Estimated by a model fitted to DFT

ML-r2SCAN+rVV10 gives a hexagonal SrAs(10-10)/α-Ge3N4(10-10) stack a work of separation of 2.9 J/m².
ML-r2SCAN+rVV10 gives R-3m CdCl2(0001) on P63mc ZnS(0001)A a work of separation of 0.2 J/m².
ML-r2SCAN+rVV10 gives P2/c ScTaO4(010) on I41/a SrMoO4(101) a work of separation of 0.9 J/m².
ML-r2SCAN+rVV10 gives a trigonal CaMg2N2(10-11)/orthorhombic Sr2Ta2O7(010) stack a work of separation of 0.8 J/m².
ML-r2SCAN+rVV10 gives a B1 HoAs(100)/cubic ScAs(100) stack a work of separation of 0.8 J/m².
ML-r2SCAN+rVV10 predicts that a cementite-type Cr3C(001)/tetragonal TaAs(001) stack has a work of separation of 5.3 J/m².
ML-r2SCAN+rVV10 predicts that a cubic YSb(100)/cubic CaS(100) stack (remark: this method failed a lab check: work of separation) has a work of separation of 0.4 J/m².
ML-r2SCAN+rVV10 predicts that Cmce Ba2PdF6(100) on Pnnm RuAs2(101) has a work of separation of 0.9 J/m².
ML-r2SCAN+rVV10 gives a rhombohedral Ti2O3(0001)/orthorhombic PdSi(101) stack a work of separation of 2 J/m².
ML-r2SCAN+rVV10 gives Sc(0001) on Al2O3(100) (β-gallia structure) (remark: this method failed a lab check: a work of adhesion's change between two substrates) a work of separation of 1.4 J/m².
ML-r2SCAN+rVV10 predicts that a tetragonal Y2BiO2(101)/rhombohedral Ba2PCl(0001) stack (remark: this method failed a lab check: work of separation) has a work of separation of 0.5 J/m².
ML-r2SCAN+rVV10 gives a 1T-PtTe2(0001)/face-centered cubic Pt(111) stack a work of separation of 2 J/m².
ML-r2SCAN+rVV10 gives a D0a Cu3Al(100)/tetragonal TaO2(100) stack a work of separation of 1.2 J/m².
ML-r2SCAN+rVV10 gives a cubic Laves phase YRh2(110)/orthorhombic GdAlO3(100) stack (remark: this method failed a lab check: work of separation) a work of separation of 2 J/m².
ML-r2SCAN+rVV10 gives a tetragonal YB4(100)/orthorhombic PdSi(101) stack a work of separation of 2.5 J/m².
ML-r2SCAN+rVV10 predicts that a face-centered cubic Pd(111)/rhombohedral FeBO3(0001) stack (remark: this method failed a lab check: work of separation) has a work of separation of 1.2 J/m².
ML-r2SCAN+rVV10 gives a rhombohedral Ti5Al2C3(0001)/polar orthorhombic ZrO2(100) stack (remark: this method failed a lab check: work of separation) a work of separation of 3.3 J/m².
ML-r2SCAN+rVV10 gives an orthorhombic GeS(001)/tetragonal KAgO(110) stack a work of separation of 0.4 J/m².
ML-r2SCAN+rVV10 predicts that Fm-3m Ir(110) on Fm-3m InTe(111) has a work of separation of 2.9 J/m².
ML-r2SCAN+rVV10 gives a cubic Nb3Pt(110)/NaCl-type NaI(110) stack (remark: this method failed a lab check: work of separation) a work of separation of 0.9 J/m².
ML-r2SCAN+rVV10 gives a rhombohedral Sb(01-15)/orthorhombic CaCl2(100) stack (remark: this method failed a lab check: work of separation) a work of separation of 0.2 J/m².
ML-r2SCAN+rVV10 gives a cubic CoSi(100)/Cu3Au-type HfIr3(100) stack a work of separation of 4.7 J/m².
ML-r2SCAN+rVV10 gives Li(110) on Hf-ended HfB2(0001) (aluminium diboride structure) (remark: this method has passed no lab check, and failed one on pairs that react) a work of separation of 2.2 J/m².
ML-r2SCAN+rVV10 predicts that an Ir(111) coating on KTaO3(110) (remark: this method failed a lab check: a work of adhesion's change between two substrates) has a work of separation of 1 J/m².
ML-r2SCAN+rVV10 predicts that R-3c InF3(01-12) on Pmc21 ScAlN2(100) [wurtzite (11-20)] has a work of separation of 2.9 J/m².
ML-r2SCAN+rVV10 gives a cubic RbBr(110)/cubic antiperovskite Ca3PN(110) stack a work of separation of 0.6 J/m².
ML-r2SCAN+rVV10 predicts that a cubic LaSn3(100)/face-centered cubic Al(111) stack has a work of separation of 1.5 J/m².
ML-r2SCAN+rVV10 gives a Co2Si-type Ni2Ge(001)/rhombohedral Zr3O(10-11) stack a work of separation of 4.3 J/m².
ML-r2SCAN+rVV10 predicts that a trigonal Mg3Sb2(0001)/tetragonal LaOF(101) stack has a work of separation of 1 J/m².
ML-r2SCAN+rVV10 predicts that P21/m Pt6Si5(001) on P-3m1 La2O3(0001) (remark: this method failed a lab check: work of separation) has a work of separation of 1.6 J/m².
ML-r2SCAN+rVV10 predicts that Pm-3m Ni3Ge(100) on P63/mcm Ti5Si3(10-10) has a work of separation of 5.7 J/m².
ML-r2SCAN+rVV10 gives a Nb(110) coating on YF3(111) (remark: this method failed a lab check: a work of adhesion's change between two substrates) a work of separation of 0.9 J/m².